Rough figures, taken from calculations and perturbed at random.

Method: approximate HSE; property: binding energy (positive if they attract) (Fermi level at mid-gap); structure: La on Hf's site next to Sn on Hf's site in monoclinic HfO2 (P21/c); value: 0.23 eV.
Based on approximate r²SCAN, the lowest energy found relative to the nearest pair (charge +1, 5.37 Å apart) for N on O's site next to a vacancy of O in rhombohedral LaAlO3 (R-3c) is estimated at about 0.25 eV.
The segregation energy (from the interior of Si) that approximate r²SCAN assigns to Bi incorporated on Ge or Si sites at the boundary between the Si₀.₇₅Ge₀.₂₅ layer and the underlying Si(110) (0.6×10¹⁴ per cm²) (remark: the alloy is an ordered stand-in) is about -0.1 eV.
Turning to Mn in place of Al or Ga at the interface of Al0.25Ga0.75As on GaAs(001) (1.56×10¹⁴ per cm²), the approximate r²SCAN segregation energy (from the interior of Al0.25Ga0.75As) amounts to about -0.04 eV.
In the case of Sc substituting for Al or Ga at the Al₀.₅Ga₀.₅As/GaAs(001) interface (1.56×10¹⁴ per cm²), the segregation energy (from the interior of GaAs) from approximate r²SCAN is -0.03 eV.
In this work, the hole barrier for hexagonal tungsten diselenide (0001) contacted by hexagonal vanadium aluminum carbide (0001) (remark: this method failed a lab check: a barrier's change between two metals on one substrate) at the approximate r2SCAN+rVV10 with HSE06 band edges level is 0.52 eV.
Approximate HSE transition level below conduction band (+1/0) for a B_Ge-S_Ge pair in diamond-cubic Ge (Fd3̄m, no. 227): 0.24 eV.
For the electron barrier from the first layer into the second of the CdS₀.₅Se₀.₂₅Te₀.₂₅/Cd₀.₉₃₇₅Mg₀.₀₆₂₅Se interface, (001) orientation, at the in-plane lattice constant of ZnTe, approximate HSE06 + spin-orbit coupling yields about 0.20 eV.
At the approximate HSE level, the binding energy (positive if they attract) (between neutral defects) for a V_O-V_Zr pair in ZrSiO₄ (I4₁/amd, no. 141) (remark: the host may rearrange around v_Zr(0)) is about 6.1 eV.
Question: For migration of the Cd_Ca–V_Ca pair in fluorite-type CaF₂ (q=-2), what is the top of the highest hop in which the guest moves in approximate HSE? Answer: 2.3 eV.
